triclinic Cu3N2O8 [#2] by ML-r²SCAN and HSE06 -> phonon contribution to the static permittivity 2.69
monoclinic CsMg4SbTe3 [#4] by ML-r²SCAN and r²SCAN+rVV10 -> phonon contribution to the static permittivity 3.70
orthorhombic CdF4H2 [#70] by ML-r²SCAN -> phonon contribution to the static permittivity 4.9
monoclinic Ca12Hf5Mg18O40 [#8] by ML-r²SCAN -> phonon contribution to the static permittivity 11.7
ureyite (CrNaO6Si2) by ML-r²SCAN+U and HSE06 -> phonon contribution to the static permittivity 4.15
orthorhombic ClGeLaO3 [#62] by ML-r²SCAN -> phonon contribution to the static permittivity 9.9
K3MnF7 [P4/mbm] by ML-r²SCAN+U and HSE06 -> phonon contribution to the static permittivity 4.49
cubic AgCl6Rb2Sb [#225] by ML-r²SCAN and r²SCAN+rVV10 -> phonon contribution to the static permittivity 7.5
NaSmHgTe3 [Cmcm] by ML-r²SCAN and r²SCAN+rVV10 -> phonon contribution to the static permittivity 10.4
monoclinic AsCa3P [#14] by ML-r²SCAN and r²SCAN+rVV10 -> phonon contribution to the static permittivity 8.6
tetragonal CuIn2Te4 [#82] by ML-r²SCAN and r²SCAN+rVV10 -> phonon contribution to the static permittivity 2.91
tetragonal Al2MgP4 [#98] by ML-r²SCAN -> phonon contribution to the static permittivity 4.19
KCoSiB3O8 [Cm] by ML-r²SCAN -> phonon contribution to the static permittivity 3.36
orthorhombic F7K2Ta [#52] by ML-r²SCAN -> phonon contribution to the static permittivity 4.54
orthorhombic KLiS3Zr [#63] by ML-r²SCAN -> phonon contribution to the static permittivity 19.9
triclinic AlO5ScSi [#2] by ML-r²SCAN and r²SCAN+rVV10 -> phonon contribution to the static permittivity 8.1
Tm3YO6 [R-3] by ML-r²SCAN and HSE06 -> phonon contribution to the static permittivity 8.8
orthorhombic As2Ba2Mg [#36] by ML-r²SCAN and r²SCAN+rVV10 -> phonon contribution to the static permittivity 7.3
orthorhombic Al2GaO12STe2 [#16] by ML-r²SCAN+U and HSE06 -> phonon contribution to the static permittivity 7.0
trigonal ordered Cs1.5Rb0.5Fe2Sb2O7 [#164] by ML-r²SCAN -> phonon contribution to the static permittivity 4.6
monoclinic Ag3BaLa3O9Sr2 [#8] by ML-r²SCAN -> phonon contribution to the static permittivity 13.0
Mg2TcO5 [I4mm] by ML-r²SCAN -> phonon contribution to the static permittivity 5.9
ZnBe3O4 [P-43m] by ML-r²SCAN -> phonon contribution to the static permittivity 4.43
orthorhombic OSb2Sr3 [#55] by ML-r²SCAN and r²SCAN+rVV10 -> phonon contribution to the static permittivity 6.9
hexagonal ordered K4.5Li1.5HgTe3S [#186] by ML-r²SCAN and r²SCAN+rVV10 -> phonon contribution to the static permittivity 4.38
orthorhombic MnMo2O11Te3 [#63] by ML-r²SCAN+U and HSE06 -> phonon contribution to the static permittivity 11.6
monoclinic Mg5O6V [#12] by ML-r²SCAN+U and HSE06 -> phonon contribution to the static permittivity 6.3
Ca5Ru2O10 [C2221] by ML-r²SCAN and HSE06 -> phonon contribution to the static permittivity 15.1
tetragonal Cs2SnTe3 [#82] by ML-r²SCAN and r²SCAN+rVV10 -> phonon contribution to the static permittivity 3.11
tetragonal EuKNaO5Sb [#129] by ML-r²SCAN and HSE06 -> phonon contribution to the static permittivity 7.5
cubic Ga5La3O12 [#230] by ML-r²SCAN -> phonon contribution to the static permittivity 9.9
monoclinic DySbSe3 [#11] by ML-r²SCAN and r²SCAN+rVV10 -> phonon contribution to the static permittivity 12.1